ML estimates for possibly hypothetical materials:

Calculations on ordered K<sub>3</sub>Cd<sub>2</sub>I<sub>1.5</sub>Br<sub>0.5</sub>Cl<sub>5</sub> (P-1, #2) with ML-r²SCAN with spin–orbit coupling yield a conduction band spin-splitting energy of 0.0 meV.